Approximate values from a learned model for materials that may not exist

| Crystal | Functional | Remark | Mass density (ρ) [g/cc] |
|---|---|---|---|
| amorphous Hf59Zr41 oxynitride with 7% N | ML-r2SCAN+rVV10 | a learned potential made the glass | 7.93 |
| glassy Ge₄₇Te₃₆Ga₁₂Se₅ | ML-r2SCAN+rVV10 | a learned potential made the glass | 5.37 |
| amorphous Sb23Si15Te62 | ML-r2SCAN+rVV10 | a learned potential made the glass | 5.18 |
| amorphous Ga59Si28W13 oxide | ML-r2SCAN+rVV10 | a learned potential made the glass | 4.31 |
| amorphous W54Zr13N33 | ML-r2SCAN | a learned potential made the glass | 14.04 |
| glassy La₂O₃-SrO (molar ratio 75.4:24.6) | ML-r2SCAN+rVV10 | a learned potential made the glass | 5.92 |
| glassy B₂O₃-GeO₂-Al₂O₃ (molar ratio 38.9:41.3:19.8) | ML-r2SCAN+rVV10 | a learned potential made the glass | 2.72 |
| glassy SiO₂-La₂O₃-Nb₂O₅ (molar ratio 75:20:5) | ML-r2SCAN+rVV10 | a learned potential made the glass | 4.01 |
| glassy La₂O₃-doped Al₂O₃ (7 mol% La₂O₃) | ML-r2SCAN+rVV10 | a learned potential made the glass | 3.48 |
| glassy Se₄₉Ga₄₁Ge₁₀ | ML-r2SCAN+rVV10 | a learned potential made the glass | 4.91 |
| amorphous Zr62Si31Ti7 oxide | ML-r2SCAN+rVV10 | a learned potential made the glass | 4.35 |
| glassy SiO₂-SrO-B₂O₃ (molar ratio 77.4:15.1:7.5) | ML-r2SCAN+rVV10 | a learned potential made the glass | 2.56 |